Neural-network predictions for known or invented materials

At the ML-r2SCAN level, a-Cr56Al44 (mass density 2.315 g cm⁻³) (remark: a learned potential made the glass) shows a static dielectric constant of 15.9.
According to ML-r2SCAN, KS3 (space group #14) has an electron effective mass of 1.59 electron masses.
At the ML-r²SCAN+rVV10 level, bilayer Cu2I(OH)3 (remark: this method failed a lab check) shows a work of separation of 0.606 J/m².
At the ML-r2SCAN level, MgScReN4 (space group #91) shows a bulk modulus of 168 GPa.
At the ML-r2SCAN level, non-crystalline 77.2SiO2–16.9MgO–5.8Al2O3 (mol%) (remark: a learned potential made the glass) shows a formation energy of -2.93 eV/atom.
At the ML-r2SCAN level, a (1-10)-oriented surface of Ti7Si16WO48 (space group #1) shows a surface energy of 0.81 J/m².
According to ML-r2SCAN, NiP2 (space group R-3m) has a phonon-limited resistivity at 300 K of 19.0 μΩ cm.
At the ML-r²SCAN+rVV10 level, Tl3Cr2SbSe6 (space group C2/m) shows a formation energy of -0.59 eV per atom.
At the ML-r2SCAN level, NbPtSi on a CdS(000-1) substrate shows an interface energy of 0.98 J/m².
At the ML-HSE06 level, Cu2SiSe2Cs (space group #9) shows an estimated band gap of 2.05 eV.
At the ML-r2SCAN level, NaMnOsO6 (space group P312) shows an electron effective mass of 3.7 electron masses.
According to an ML model of the study of adsorption in HSE06 (starting from r²SCAN's structures), the (001) surface of Ti(HfO3)2 (space group P21/c) has an adsorption energy of CO by HSE06 of -0.36 eV.